Estimates for ideal, clean interfaces

Task: estimate the surrogate r²SCAN+rVV10 result for LaPt2(110) (Fd-3m) on top of lanthanum aluminate (11-20) (R-3c) (remark: this method failed a lab check: work of separation).
Answer: work of interfacial separation 1.98 J/m²

Task: estimate the surrogate r²SCAN+rVV10 result for Fm-3m Au(100) on Fd-3m Pd13Te3(100).
Answer: work of interfacial separation 2.53 J/m²

Task: estimate the surrogate r²SCAN+rVV10 result for palladium(100) (Fm-3m) on top of aluminum(110) (Fm-3m).
Answer: work of interfacial separation 4.94 J/m²

Q: What does surrogate r²SCAN+rVV10 give for tin diselenide (0001) (P-3m1) on top of Sr3GaN3(0001) (P6_3/m)?
A: The work of interfacial separation is 0.6 J/m².

Task: estimate the surrogate r²SCAN+rVV10 result for P6/mmm ScB2(10-11) on Cmcm Pd3S(001).
Answer: work of interfacial separation 3.31 J/m²

Q: What does surrogate r²SCAN+rVV10 give for lead titanate (210) (P4mm) on top of potassium chloride (110) (Fm-3m)?
A: The work of interfacial separation is 0.68 J/m².

Q: What does surrogate r²SCAN+rVV10 give for Hf3Al3C5(0001) (P6_3/mmc) on top of chromium(110) (Im-3m)?
A: The work of interfacial separation is 2.68 J/m².

Q: What does surrogate r²SCAN+rVV10 give for a tantalum(110) coating on tantalum pentoxide (111) (remark: this method failed a lab check: a work of adhesion's change between two substrates)?
A: The work of separation (WoS) is 2.27 J/m².

Q: What does surrogate r²SCAN+rVV10 give for a titanium aluminide (101) coating on SrVO3(110) (remark: this method has passed no lab check, and failed one on pairs that react)?
A: The work of separation (WoS) is 2.34 J/m².

Task: estimate the surrogate r²SCAN+rVV10 result for Fm-3m Cu(100) on R-3m NiCl2(0001) (remark: this method failed a lab check: work of separation).
Answer: work of interfacial separation 0.37 J/m²

Task: estimate the surrogate r²SCAN+rVV10 result for Hf3AlN(001) (Cmcm) on top of PdHg(101) (P4/mmm).
Answer: work of interfacial separation 2.97 J/m²

Task: estimate the surrogate r²SCAN+rVV10 result for Fm-3m ThP(100) on Pnma SrHfO3(010) (remark: this method failed a lab check: work of separation).
Answer: work of interfacial separation 2.01 J/m²

Task: estimate the surrogate r²SCAN+rVV10 result for Pd(001) on NbN(110) (rock salt structure) (remark: this method has passed no lab check, and failed one on pairs that react).
Answer: work of separation (WoS) 3.59 J/m²

Task: estimate the surrogate r²SCAN+rVV10 result for I4/mcm Co2B(101) on Cmmm BiTi8O7(010).
Answer: work of interfacial separation 3.05 J/m²

Q: What does surrogate r²SCAN+rVV10 give for molybdenum disulfide (0001) (P6_3/mmc) on top of gadolinium scandate (110) (Pnma)?
A: The work of interfacial separation is 0.48 J/m².

Q: What does surrogate r²SCAN+rVV10 give for I41/amd Sn(100) on R-3m Cs2O(10-14) (remark: this method failed a lab check: work of separation)?
A: The work of interfacial separation is 0.46 J/m².

Q: What does surrogate r²SCAN+rVV10 give for a tungsten(110) coating on TiAl-terminated Ti3AlN(111) (remark: this method has passed no lab check, and failed one on pairs that react)?
A: The work of separation (WoS) is 5.55 J/m².

Q: What does surrogate r²SCAN+rVV10 give for P4/mmm CoPt(101) on Fm-3m KBr(100) (remark: this method failed a lab check: work of separation)?
A: The work of interfacial separation is 0.49 J/m².

Q: What does surrogate r²SCAN+rVV10 give for V6Si5(110) (Ibam) on top of beryllium sulfide (110) (F-43m) (remark: this method failed a lab check: work of separation)?
A: The work of interfacial separation is 0.95 J/m².

Q: What does surrogate r²SCAN+rVV10 give for zirconium tritelluride (10-1) (P2_1/m) on top of potassium antimonide (10-10) (P6_3/mmc) (remark: this method failed a lab check: work of separation)?
A: The work of interfacial separation is 0.63 J/m².

Task: estimate the surrogate r²SCAN+rVV10 result for zinc(0001) (P6_3/mmc) on top of zinc sulfide (0001)A (P6_3mc) (remark: this method failed a lab check: work of separation).
Answer: work of interfacial separation 0.42 J/m²

Q: What does surrogate r²SCAN+rVV10 give for P21/c Ba2TiO4(010) on P4mm BaTiO3(100)?
A: The work of interfacial separation is 1.24 J/m².

Task: estimate the surrogate r²SCAN+rVV10 result for platinum digermanide (110) (Pnnm) on top of Bi4Se3(0001) (R-3m).
Answer: work of interfacial separation 0.5 J/m²

Task: estimate the surrogate r²SCAN+rVV10 result for niobium disilicide (0001) (P6_222) on top of antimony telluride (0001) (R-3m) (remark: this method failed a lab check: work of separation).
Answer: work of interfacial separation 1.02 J/m²

Task: estimate the surrogate r²SCAN+rVV10 result for NbGa3(112) (I4/mmm) on top of cadmium(10-11) (P6_3/mmc).
Answer: work of interfacial separation 1.82 J/m²

Q: What does surrogate r²SCAN+rVV10 give for diyttrium carbide (0001) (R-3m) on top of Nb5Se4(110) (I4/m)?
A: The work of interfacial separation is 1.93 J/m².

Task: estimate the surrogate r²SCAN+rVV10 result for nickel carbide (01-12) (R-3c) on top of palladium(111) (Fm-3m).
Answer: work of interfacial separation 3.95 J/m²

Task: estimate the surrogate r²SCAN+rVV10 result for FeNi3(111) (Pm-3m) on top of indium arsenide (111)A (F-43m) (remark: this method failed a lab check: work of separation).
Answer: work of interfacial separation 2.33 J/m²

Q: What does surrogate r²SCAN+rVV10 give for TmIn3(100) (Pm-3m) on top of diiridium phosphide (100) (Fm-3m)?
A: The work of interfacial separation is 4.05 J/m².

Q: What does surrogate r²SCAN+rVV10 give for LiPd(10-10) (P-6m2) on top of bismuth dioxide (111) (C2/c) (remark: this method failed a lab check: work of separation)?
A: The work of interfacial separation is 3.16 J/m².

Task: estimate the surrogate r²SCAN+rVV10 result for P3121 Se(10-10) on R-3c AlF3(0001).
Answer: work of interfacial separation 0.21 J/m²

Q: What does surrogate r²SCAN+rVV10 give for B13C2(0001) (R-3m) on top of diyttrium carbide (0001) (R-3m)?
A: The work of interfacial separation is 3.74 J/m².